Estimated by a model fitted to DFT

formula & theory & remark & work of separation [J/m2] \\
\hline
ErAs(100)/TiN(100) interface & estimated r2SCAN+rVV10 & - & 1.06 \\
Nb(100)/HfC(100) interface & estimated r2SCAN+rVV10 & - & 4.5 \\
Sr$_3$P$_2$O$_8$(0001)/RuTe$_2$(111) interface & estimated r2SCAN+rVV10 & - & 0.4 \\
P6/mmm TiB2(10-12) on P6/mmm TaB2(10-12) & estimated r2SCAN+rVV10 & - & 7.16 \\
I41/amd YSi2(001) on Fm-3m CdF2(110) & estimated r2SCAN+rVV10 & this method failed a lab check: work of separation & 0.99 \\
TbAs(100)/ZrN(100) interface & estimated r2SCAN+rVV10 & - & 1.32 \\
Pt$_3$Te$_4$(0001)/TlBiS$_2$(0001) interface & estimated r2SCAN+rVV10 & this method failed a lab check: work of separation & 0.34 \\
Pm-3n V3Ge(111) on Pnnm RuSb2(010) & estimated r2SCAN+rVV10 & this method failed a lab check: work of separation & 3.14 \\
FeNi$_3$(110)/PbS(100) interface & estimated r2SCAN+rVV10 & this method failed a lab check: work of separation & 2.11 \\
ScPt$_3$(100)/ZnP$_2$(001) interface & estimated r2SCAN+rVV10 & this method failed a lab check: work of separation & 2.28 \\
AlInAs$_2$(001) [zincblende (100)]/LaYO$_3$(100) interface & estimated r2SCAN+rVV10 & - & 0.96 \\
Sr(111) on GaN(10−10) (wurtzite structure) & estimated r2SCAN+rVV10 & this method failed its lab check & 1.72 \\
SrMg$_2$Sb$_2$(0001)/CaMg$_2$Bi$_2$(0001) interface & estimated r2SCAN+rVV10 & - & 1.29 \\
Os(0001)/PtCoO$_2$(11−20) & estimated r2SCAN+rVV10 & this method has passed no lab check, and failed one on pairs that react & 3.04 \\
Mo$_3$Ga(100)/BaAg$_5$(0001) interface & estimated r2SCAN+rVV10 & - & 2.71 \\
TiSi$_2$(010) [Cmcm]/Sc$_2$O$_3$(100) interface & estimated r2SCAN+rVV10 & this method failed a lab check: work of separation & 1.42 \\